Within ML-r2SCAN with HSE06's shift, Ga0.62Ca0.26Mg0.12OxNy glass (N/(N+O) = 0.59) (remark: a learned potential made the glass; this method failed a lab check) is found to have a predicted optical band gap (Tauc) of 2.82 eV. Within ML-r2SCAN with HSE06's shift, amorphous Ta66Pb34 oxide (remark: a learned potential made the glass; this method failed a lab check) is found to have a predicted optical band gap (Tauc) of 4.19 eV.